Predictions of a model fitted to DFT for known or invented materials (not simulated directly):

Calculations on RhGe2 (space group Cmcm, orthorhombic) with ML-r2SCAN meta-GGA yield a calculated density of 8.56 g/cc.